ML-r²SCAN with HSE06 band edges gives La5Si3 on 6H-SiC(000-1) (remark: this method failed a lab check) an electron Schottky barrier of 1.79 eV.
ML-r²SCAN with HSE06 band edges predicts that MgRh/InAlP2(001) (remark: this method failed a lab check) has an electron Schottky barrier of 1.08 eV.
ML-r²SCAN with HSE06 band edges gives Er3Si5/N-terminated diamond(100) (remark: this method failed a lab check; 4f levels left out) an electron Schottky barrier of 3.26 eV.
ML-r²SCAN with HSE06 band edges predicts that InBi/Si(111) (remark: this method failed a lab check) has an electron Schottky barrier of 0.72 eV.
ML-r²SCAN with HSE06 band edges gives La5Si3/AlN(000-1) (remark: this method failed a lab check) an electron Schottky barrier of 2.76 eV.
ML-r²SCAN with HSE06 band edges predicts that Ti5Si3/O-terminated diamond(110) (remark: this method failed a lab check) has an electron Schottky barrier of 3.17 eV.
ML-r²SCAN with HSE06 band edges gives MoNi4 on 6H-SiC(0001) (remark: this method failed a lab check) an electron Schottky barrier of 1.31 eV.
ML-r²SCAN with HSE06 band edges gives ScB12/InGaAs2(001) (remark: this method failed a lab check) an electron Schottky barrier of -0.21 eV.
ML-r²SCAN with HSE06 band edges gives ScGe/N-terminated diamond(100) (remark: this method failed a lab check) an electron Schottky barrier of 3.44 eV.
ML-r²SCAN with HSE06 band edges gives V2B3 on InGaAs2(001) (remark: this method failed a lab check) an electron Schottky barrier of -0.07 eV.
ML-r²SCAN with HSE06 band edges predicts that HfZn2/β-Ga2O3(100) (remark: this method failed a lab check) has an electron Schottky barrier of 0.09 eV.
ML-r²SCAN with HSE06 band edges predicts that HfNi2Ga/GaN(000-1) (remark: this method failed a lab check) has an electron Schottky barrier of 1.13 eV.
ML-r²SCAN with HSE06 band edges predicts that CoAl on InAs(001) (remark: this method failed a lab check) has an electron Schottky barrier of -0.40 eV.
ML-r²SCAN with HSE06 band edges gives YPt2 on O-terminated diamond(111) (remark: this method failed a lab check) an electron Schottky barrier of 4.54 eV.
ML-r²SCAN with HSE06 band edges predicts that TiSi2/AlGaN2(000-1) (remark: this method failed a lab check) has an electron Schottky barrier of 1.40 eV.
ML-r²SCAN with HSE06 band edges gives Ir2Si/ZnO(10-10) (remark: this method failed a lab check) an electron Schottky barrier of -0.12 eV.
ML-r²SCAN with HSE06 band edges predicts that Ca3Au/O-terminated diamond(110) (remark: this method failed a lab check) has an electron Schottky barrier of 3.27 eV.
ML-r²SCAN with HSE06 band edges gives V2C/ZnO(0001) (remark: this method failed a lab check) an electron Schottky barrier of -0.51 eV.
ML-r²SCAN with HSE06 band edges gives Ti3Ga/CdTe(001) (remark: this method failed a lab check) an electron Schottky barrier of 0.40 eV.
ML-r²SCAN with HSE06 band edges predicts that Zr3Fe on AlGaN2(000-1) (remark: this method failed a lab check) has an electron Schottky barrier of 1.27 eV.
ML-r²SCAN with HSE06 band edges predicts that ZrAg/AlGaN2(000-1) (remark: this method failed a lab check) has an electron Schottky barrier of 1.67 eV.
ML-r²SCAN with HSE06 band edges predicts that Pt3Zn/GaAs(110) (remark: this method failed a lab check) has an electron Schottky barrier of 0.65 eV.
ML-r²SCAN with HSE06 band edges predicts that HfNi2Ga on BAs(001) (remark: this method failed a lab check) has an electron Schottky barrier of 1.32 eV.
ML-r²SCAN with HSE06 band edges predicts that RuSb/Ge(100) (remark: this method failed a lab check) has an electron Schottky barrier of 0.65 eV.